Predictions of a model fitted to DFT (not first-principles results).

At the ML-r2SCAN level, crystalline Hf<sub>3</sub>MoN<sub>4</sub> deposited on amorphous HfO<sub>2</sub> (remark: a learned potential made the glass) shows a W<sub>sep</sub> (unrelaxed) of 2.45 J/m².

According to ML-r2SCAN, largely disordered BeNb deposited on amorphous ZrO<sub>2</sub> (remark: a learned potential made the glass) has a W<sub>sep</sub> (unrelaxed) of 3.72 J/m².

According to ML-r2SCAN, FeNi deposited on amorphous ZrO<sub>2</sub> (remark: a learned potential made the glass) has a W<sub>sep</sub> (unrelaxed) of 1.96 J/m².

According to ML-r2SCAN, crystalline Nb<sub>3</sub>Ti deposited on amorphous HfO<sub>2</sub> (remark: a learned potential made the glass) has a W<sub>sep</sub> (unrelaxed) of 3.32 J/m².

According to ML-r2SCAN, RuTa deposited on amorphous HfSiO<sub>4</sub>, with 2 O/nm² at the interface (remark: a learned potential made the glass) has a W<sub>sep</sub> (unrelaxed) of 1.94 J/m².

At the ML-r2SCAN level, crystalline PtTa deposited on amorphous HfO<sub>2</sub> (remark: a learned potential made the glass) shows a W<sub>sep</sub> (unrelaxed) of 3.58 J/m².

According to ML-r2SCAN, Ta<sub>3</sub>Nb deposited on amorphous HfO<sub>2</sub> (remark: a learned potential made the glass) has a W<sub>sep</sub> (unrelaxed) of 3.34 J/m².

At the ML-r2SCAN level, RhTi on amorphous HfO2 with 7 O/nm² between them (remark: a learned potential made the glass) shows a W<sub>sep</sub> (unrelaxed) of 3.87 J/m².